Estimates, from a fitted model

For each compound: ML-estimated C12 [GPa]; ML-estimated atomic volume [Å³/atom]; ML-estimated melting temperature [K]
AgPbPr, 52 25.9 1409
Cl2KNa, 10.7 26.4 949
Al0.25Cr0.75, 62 12.56 1850
MgZnF4, 79 11.24 1230
Fe1.8Rh0.2, 130 12.34 1670
Mn5S3, 45.9 15.13 1432
strontium bromate, 22.7 16.37 776
AlZn3, 52 15.43 720